Estimated by a model fitted to DFT

We ran ML-predicted HSE06 on an extra, interstitial Ga atom beside Sb replacing a Ga atom in wurtzite GaN and found that its binding energy for Sb_Ga(+2) + Ga_i(+1) + 2 e⁻ → Sb_Ga–Ga_i(+1) is 0.28 eV.